Estimates for ideal, clean interfaces

surrogate r2SCAN+rVV10 run on Cu(110) (Fm-3m)/ScNiBi(110) (F-43m) (remark: this method failed a lab check: work of separation) finished: interface separation energy = 2.5 J/m2
surrogate r2SCAN+rVV10 run on Nb(110) (Im-3m)/AlP(110) (F-43m) (remark: this method failed a lab check: work of separation) finished: interface separation energy = 2.71 J/m2